{"formula": "MgSr2As2", "sg": "Cmc21", "case": "point defect La_Sr", "xc": "ML-DD-RSH-CAM", "remark": "further charges may be stable", "transition level above valence band (+1/0) [eV]": 2.01}
{"formula": "ordered CaTe0.5S0.5", "sg": "P3m1", "case": "point defect V_Te", "xc": "ML-HSE06", "remark": "further charges may be stable", "transition level above valence band (+1/0) [eV]": 1.99}
{"formula": "ZrO2", "sg": "P21/c", "case": "Co on Zr's site", "xc": "ML-r²SCAN", "remark": "further charges may be stable", "transition level above valence band (+1/0) [eV]": 0.89}
{"formula": "Sb2AsS2", "sg": "C2/m", "case": "Br on S's site", "xc": "ML-HSE06", "remark": "further charges may be stable", "transition level above valence band (+1/0) [eV]": 0.62}
{"formula": "Bi2Sr2O7", "sg": "Imma", "case": "point defect H_i", "xc": "ML-DD-RSH-CAM", "remark": "further charges may be stable", "transition level above valence band (+1/0) [eV]": 2.58}
{"formula": "Ga2OSe2", "sg": "I41md", "case": "Si on Ga's site", "xc": "ML-r²SCAN+rVV10 with HSE06 band edges", "remark": "further charges may be stable", "transition level above valence band (+1/0) [eV]": 2.38}
{"formula": "In2WN4", "sg": "Cmcm", "case": "interstitial W", "xc": "ML-r²SCAN with HSE06 band edges", "remark": "further charges may be stable", "transition level above valence band (+1/0) [eV]": 2.13}
{"formula": "MgSiO3", "sg": "R32", "case": "O vacancy", "xc": "ML-HSE06", "remark": "further charges may be stable", "transition level above valence band (+1/0) [eV]": 4.15}